Predictions of a model fitted to DFT:

[ML-r2SCAN+rVV10] K3NbTe2S2 (space group Cmm2): me* = 1.27 m₀
[ML-r2SCAN+U] FeO12Sr4V3 (space group I4/mmm): me* = 1.26 m₀
[ML-r2SCAN+U] CaCd2O6V (space group C2/m): me* = 6.0 m₀
[ML-r2SCAN+rVV10] C6H6F4O3Pb (space group P-1): me* = 3.4 m₀
[ML-r2SCAN+rVV10] H8K3Na5 (space group R-3m): me* = 0.54 m₀
[ML-r2SCAN+U] MgMnO2 (space group P-3m1): me* = 0.36 m₀
[ML-r2SCAN] KPdZrF7 (space group Pnna): me* = 32 m₀
[ML-r2SCAN] BiCsO5Sr2 (space group Immm): me* = 0.60 m₀
[ML-r2SCAN] CeK2NaO4 (space group P21/m): me* = 28 m₀
[ML-r2SCAN+rVV10] As4GeSr4 (space group P-43n): me* = 1.23 m₀
[ML-r2SCAN+rVV10] F6H10N10S2Sn (space group P-1): me* = 2.8 m₀
[ML-r2SCAN+rVV10] AgBrHgSe (space group Pmma): me* = 0.266 m₀
[ML-r2SCAN+rVV10] Cl6InK3Na2 (space group C2/m): me* = 0.95 m₀
[ML-r2SCAN+U] Sr3GaNi4RuO11 (space group C2/m): me* = 6.3 m₀
[ML-r2SCAN] ClO4TmW (space group C2/m): me* = 1.46 m₀
[ML-r2SCAN+rVV10] La2Mg2STe4 (space group P3m1): me* = 0.61 m₀
[ML-r2SCAN] F5SrY (space group P-6m2): me* = 1.22 m₀
[ML-r2SCAN] AsO2(OH) (space group Fdd2): me* = 0.51 m₀
[ML-r2SCAN] GeHfO4 (space group P2/c): me* = 0.79 m₀
[ML-r2SCAN+rVV10] C16H13FO3Se (space group P-1): me* = 6.9 m₀
[ML-r2SCAN] CuO4W (space group P21/c): me* = 1.68 m₀
[ML-r2SCAN+rVV10] FrLiNpSe3 (space group Cmcm): me* = 5.9 m₀
[ML-r2SCAN+rVV10] H10N4O4SeSi8 (space group P-1): me* = 1.10 m₀
[ML-r2SCAN+U] MnTi(PO4)2 (space group P21/m): me* = 15.4 m₀
[ML-r2SCAN+rVV10] Ag3TeS3I (space group R3m): me* = 0.39 m₀
[ML-r2SCAN+U] F6Fr2Mn (space group C2/m): me* = 12.9 m₀
[ML-r2SCAN] Rb2CrTe3O12 (space group R-3m): me* = 3.5 m₀
[ML-r2SCAN+rVV10] B2Br4 (space group Pbca): me* = 1.55 m₀
[ML-r2SCAN] Hf5Na4O12 (space group P-3m1): me* = 0.73 m₀
[ML-r2SCAN] CaCr3Na4O12 (space group I-42d): me* = 7.2 m₀
[ML-r2SCAN+rVV10] Ba2CuHI6 (space group I4/mmm): me* = 0.54 m₀
[ML-r2SCAN+rVV10] C11H10N2O (space group Cc): me* = 5.7 m₀